Surrogate-model predictions

Task: estimate the surrogate r²SCAN+rVV10 result for the CsCl-type YbIn(111)/cubic LuRh2(111) interface.
Answer: work of separation 3.39 J/m²